- trigonal Hg4B6O13 in #143: ML-HSE06 predicted band-gap energy 2.78 eV
- monoclinic SrMo2O4(PO4)2 in #14: ML-HSE06 predicted band-gap energy 4.31 eV
- monoclinic OsInGaAl in #8: ML-HSE06 predicted band-gap energy 0.89 eV
- monoclinic CuHgF7 in #15: ML-HSE06 predicted band-gap energy 2.04 eV
- CSe in R3m: ML-HSE06+D3 predicted band-gap energy 2.51 eV
- orthorhombic Hf3O4 in #42: ML-HSE06 predicted band-gap energy 0.00 eV
- monoclinic Ba2EuAlO5 in #4: ML-HSE06 predicted band-gap energy 3.39 eV
- triclinic C20H24AgP18O8 in #2: ML-HSE06 predicted band-gap energy 2.05 eV